According to ML-r2SCAN, K5Sb(CN)8 (I-4) has a mean electron mass of 3 m_e. At the ML-r²SCAN+U level, magnesium nickel lutetium oxide (MgNiLu₄O₈) (R3m) shows a mean electron mass of 1.2 m_e. At the ML-r²SCAN+rVV10 level, Li₆Nb₂SeS₇ (R3̄) shows a mean electron mass of 1.8 m_e. At the ML-r²SCAN+rVV10 level, C12H14At2N2O8 (P-1) shows a mean electron mass of 5 m_e. At the ML-r²SCAN+rVV10 level, Ba(SeH)I (C2/m) shows a mean electron mass of 0.6 m_e. At the ML-r²SCAN+rVV10 level, barium lanthanum sulfide (BaLa₂S₄) (Pnma) shows a mean electron mass of 0.6 m_e. According to ML-r²SCAN+U+rVV10, copper gallium bromide (CuGa₂Br₈) (C2/m) has a mean electron mass of 15 m_e. At the ML-r2SCAN level, CsRbWO₂F₄ (Ama2) shows a mean electron mass of 12 m_e. At the ML-r2SCAN level, CsH₃P₄O₁₂ (P1) shows a mean electron mass of 0.5 m_e. At the ML-r2SCAN level, zinc gallium tantalum nitride (Zn₂GaTaN₄) (Pmn2₁) shows a mean electron mass of 0.6 m_e. According to ML-r²SCAN+rVV10, InGaFeBiS₆ (Cc) has a mean electron mass of 9 m_e. According to ML-r2SCAN, MgBe2Hg3S6 (P4mm) has a mean electron mass of 0.23 m_e.